Estimated by a model fitted to DFT

Formula; Method; Work of separation [J/m²]
Fm-3m DyH2(111) on P63/mmc Mg(0001); ML-r2SCAN+rVV10; 1.1
I4/mmm TiAl3(101) on P4/nmm CuMnAs(100); ML-r2SCAN+rVV10; 2.8